# Machine-learning estimates for real and hypothetical materials

According to ML-r²SCAN+rVV10 with HSE06 band edges, F vacancy in Na2SiO2(OF)2·4H2O (space group P-1) (remark: further charges may be stable) has a (−/0) charge transition level above the VBM of 4.59 eV.